Estimated by a model fitted to DFT

{"formula": "zinc-blende ZnSe", "sg": "F-43m", "case": "Ga on Zn's site next to Zr on Zn's site", "xc": "surrogate HSE06", "binding energy with pair and constituents neutral [eV]": 0.23}
{"formula": "4H-SiC", "sg": "P63mc", "case": "defect pair of the vanadium interstitial and silicon-site vanadium", "xc": "ML-estimated hybrid DFT (HSE06)", "binding energy Eb ((vanadium_{Si}-vanadium_{i})^- formed from vanadium_{Si}^- + vanadium_{i}^0, positive = bound) [eV]": 1.39}
{"formula": "C", "sg": "Fd-3m", "case": "first-neighbour pair formed by S substituting for C and Te at a site normally held by C", "xc": "ML-predicted HSE06", "binding energy of the neutral pair [eV]": 2.71}
{"formula": "wurtzite AlN", "case": "Hf_Al-W_Al pair", "xc": "ML-HSE06", "pair binding energy (Hf_Al(+1) + W_Al(+2) → Hf_Al–W_Al(+3)) [eV]": -0.92}
{"formula": "ZrO2", "case": "+1 state of Na in interstitial configuration, monoclinic", "xc": "estimated r2SCAN", "activation energy for migration [eV]": 2.03}
{"formula": "HfO2", "sg": "Pca21", "case": "Cr(i) with charge +2, polar orthorhombic", "xc": "ML-estimated r2SCAN", "migration barrier [eV]": 2.66}
{"formula": "α-Al2O3", "case": "I atom occupying an O site paired with Si in place of one Al atom", "xc": "estimated HSE06", "binding energy (positive if they attract) (I_O(+1) + Si_Al(-1) → I_O–Si_Al(0)) [eV]": 1.84}
{"formula": "rock-salt MgO", "case": "Na on Mg's site next to interstitial Mn", "xc": "ML-predicted HSE06", "remark": "shallow levels aren't counted", "ε(0/-1) referenced to the valence band edge [eV]": 5.05}
{"formula": "beta-Si3N4", "case": "antimony substituting for silicon next to substitutional tellurium on the nitrogen sublattice", "xc": "surrogate HSE06", "binding energy (Fermi level at mid-gap) [eV]": 0.23}
{"formula": "Si2N2O", "sg": "Cmc21", "case": "complex of substitutional N on the O sublattice and Sb on the Si site", "xc": "ML-predicted HSE06", "remark": "shallow levels aren't counted", "+1/0 level, VBM-referenced [eV]": 0.69}
{"formula": "monoclinic Ga2O3", "case": "Mn substituting for Ga with In substituting for Ga as its nearest neighbour", "xc": "ML-HSE06", "remark": "shallow levels aren't counted", "thermodynamic 0/-1 level above the valence band [eV]": 2.78}
{"formula": "Hf0.5Zr0.5O2 in hafnia's polar orthorhombic form, with Hf and Zr in alternate (001) planes", "case": "Zn_Hf substitution next to a H_i interstitial", "xc": "ML-HSE06", "complex binding energy, Zn_Hf(0) + H_i(+1) → Zn_Hf–H_i(+1) [eV]": 0.66}
{"formula": "ZnTe", "sg": "F-43m", "case": "Ta_int in charge state +5, zinc-blende", "xc": "surrogate r2SCAN", "migration barrier [eV]": 1.79}
{"formula": "zinc-blende ZnS", "case": "Al atom at an interstitial site, q = +1", "xc": "ML-predicted r2SCAN", "kinetic barrier to long-range diffusion [eV]": 1.08}
{"formula": "A-type La2O3", "case": "C on O's site next to Mg on La's site", "xc": "ML-predicted HSE06", "binding energy (positive if they attract) (C_O(0) + Mg_La(-1) → C_O–Mg_La(-1)) [eV]": 0.61}
{"formula": "α-quartz SiO2", "case": "extra H atom between lattice sites in the first coordination shell of the Zn-on-Si substitution", "xc": "ML-estimated HSE06", "binding energy of the pair in charge state 0 [eV]": 2.26}
{"formula": "wurtzite GaN", "sg": "P63mc", "case": "vacancy on the N sublattice immediately neighbouring an empty N lattice site", "xc": "ML-estimated HSE06", "binding energy (positive if they attract) (between neutral defects) [eV]": 1.07}
{"formula": "hexagonal BN", "case": "C_B-Li_B complex", "xc": "estimated HSE06", "remark": "shallow levels aren't counted", "energy of the 0/-1 transition above the valence band top [eV]": 1.79}
{"formula": "ZnO", "sg": "P63mc", "case": "Ag migration by the interstitial mechanism, wurtzite, charge +2", "xc": "surrogate r2SCAN", "hopping barrier for long-range diffusion [eV]": 0.5}
{"formula": "rhombohedral LaAlO3", "case": "Hf_Al-Cu_i pair", "xc": "surrogate HSE06", "remark": "shallow levels aren't counted", "transition level above valence band (+2/0) [eV]": 4.65}
{"formula": "anatase TiO2", "sg": "I41/amd", "case": "Sn_Ti-Sr_Ti complex", "xc": "ML-HSE06", "remark": "shallow levels aren't counted", "energy of the 0/-2 transition above the valence band top [eV]": 1.4}
{"formula": "Au", "case": "vacancy-mediated O_Au (V_Au partner), fcc", "xc": "ML-estimated r2SCAN", "kinetic barrier to long-range diffusion [eV]": 0.41}
{"formula": "tetragonal SrTiO3", "case": "first-neighbour pair formed by Cd occupying one Sr site and the Mo_Sr substitutional defect", "xc": "ML-HSE06", "remark": "shallow levels aren't counted", "CBM-referenced depth of ε(+2/+1) [eV]": 0.9}
{"formula": "bixbyite Sc2O3", "case": "H interstitial beside substitutional Ga on the O sublattice", "xc": "surrogate HSE06", "neutral complex dissociation energy [eV]": 3.31}